The numbers that follow are not calculations or measurements: all are machine-learned estimates of what the specified method would give. Some random noise has been added.

Q: What is the ML-r2SCAN segregation energy per atom (most stable interface position minus a position inside the semiconductor) for amorphous Ga2O3 on Si3Ge(001) with vanadium at an interstitial site at the interface (remark: an idealized interface; a learned potential made the glass)? A: -3.5 eV.
Checked the ML-r2SCAN work of separation (relaxed, with the impurity staying on whichever surface gives the lower energy) for Sr(001) bonded to Ti-ended Mn5Si3-type Ti5Si3(0001) with an amount of O equivalent to 1 ML in between (remark: not checked against measurements) and got 1.4 J/m2.
Within the ML-r2SCAN approximation, the interfacial work of separation for the Sn(100)/matlockite-type LaOBr(001) junction incorporating C impurities at 1.4e15 cm⁻² (remark: not checked against measurements) takes the value 0.0 J/m².
Within ML-HSE06, the trap binding energy (last interstitial only, all species neutral, positive if trapped) for the vanadium interstitial trapped by a vacant site bordered by one As in substitutional positions in Ge (Fd-3m) comes to about 3.47 eV.
For one Ni atom adsorbed on the sheet and an extra Mn atom on the monolayer on neighbouring sites in monolayer WS2 (remark: all defects neutral), we find the ML-HSE06 binding energy to be 1.8 eV.
ML-HSE06 predicts the pair binding energy for a complex of substitutional Ti and the Li_i defect at nearest-neighbour separation in Ge (remark: all defects neutral) to be 0.6 eV.
For a system consisting of WB on Si(110) with interstitial C at the interface (remark: an idealized interface), the ML-r2SCAN bulk-to-interface transfer energy (dopant energy at the best interface site minus that in the semiconductor) is -2.0 eV.
Density functional theory with ML-r2SCAN puts the solute segregation energy (energy with the dopant at its preferred interface site less that with it in the semiconductor) for substitutional Al on the Si site located at the SiGe(110)/NiSi boundary (remark: an idealized interface) at about -0.6 eV.
The ML-r2SCAN+rVV10 prediction for the relaxed adhesion energy (work per area to split the interface, minimized over which surface keeps the impurity) of ZrSiO4(101) (zircon structure) coated with Sn(100), with S at an areal density of 7.9 nm^-2 at the boundary (remark: this method failed a lab check: a work of adhesion's change between two substrates) is 0.7 J/m².
Modelling Be on a host lattice site in the first coordination shell of substitutional Cr in germanium with ML-HSE06, one finds that the binding energy (drop in energy from two distant neutral defects to one neutral pair) is -0.03 eV.
Within ML-r2SCAN, the relaxed work of separation (cost per unit area of detaching the film, with the impurity on the more favourable face) for Au(111) on TiSi2(001) (C49 structure) with H at 11.8 atoms per nm² where the two meet (remark: not checked against measurements) comes to 0.7 J/m2.
For the bulk-to-interface segregation energy for an extra Au atom between lattice sites at the interface that Si(111) forms with ZrGe (remark: an idealized interface), the ML-r2SCAN value is -2.1 eV.
The ML-HSE06 value of the trap binding energy (last interstitial only, all species neutral, positive if trapped) for a single Pd interstitial added to a single Te3V defect in germanium is about 1.4 eV.
System: the first-neighbour pair formed by P on the S sublattice and the S adatom in monolayer MoS2 (remark: all defects neutral); functional: ML-HSE06; defect-defect binding energy: about 2.00 eV.
If you need the binding energy (energy released when two neutral defects form a neutral pair) for a single Te atom replacing O adjacent to substitutional Br on the O site in In2O3 (Ia-3), ML-HSE06 gives -0.3 eV.
